Approximate values from a learned model for real and hypothetical materials (not first-principles results):

[ML-r2SCAN+U] Ag2Cu2F7 (space group Fd-3m) (remark: probably metallic, and in good metals electrons carry most of the heat): theoretical minimum κ_L = 0.95 W/(m·K)
[ML-DFT (r2SCAN)] GdInRh (space group P-62m): elastic modulus c44 = 41.6 GPa
[ML-r2SCAN+rVV10] HgRb2Se4Sn (space group P-1): predicted direct band gap = 1.80 eV
[ML-r2SCAN+U] GaMnO6Ta (space group P42nm), evaluated at temperature T = 300 K: coherence contribution to lattice thermal conductivity in percent = 4.7
[ML-DFT (r2SCAN)] Al3Ca2Ir (space group R-3m): total DOS at the Fermi energy = 0.480 per eV per atom
[ML-DFT (r2SCAN)] F2KSc (space group Pm), evaluated at temperature T = 300 K: median mean free path of heat carriers = 8.8 nm
[ML-DFT (r2SCAN)] Zn4Sc2O7 (space group P63/mmc): elastic modulus c44 = 46.9 GPa
[ML-r2SCAN+U] CoNi2AuF13 (space group C2/c): energy offset of the next same-spin conduction band = 0.05 eV
[ML-r2SCAN+rVV10 shifted to the HSE06 gap] OS2Sb2 (space group P-1): Abbe number (ν_d) = 8.1
[ML-DFT (r2SCAN)] CoSiZn2 (space group P4/mmm): total DOS at the Fermi energy = 0.263 per eV per atom
[ML-DFT (r2SCAN)] Ag4MnTe4 (space group I-42m): elastic modulus c13 = 42 GPa
[ML-r2SCAN+rVV10 and r2SCAN] Al3AsBiInP2 (space group P21/c): intensity of the strongest IR band = 745 km/mol